Estimated by a model fitted to DFT

TaSi2(11−21) (C40 type)/Pt(111) interface by ML-estimated r2SCAN+rVV10 (remark: this method has passed no lab check, and failed one on pairs that react) => work of separation 4.84 J/m²
Fd-3m Ti2C(100)/Fd-3m LiZn(100) by ML-estimated r2SCAN+rVV10 => work of separation 2.61 J/m²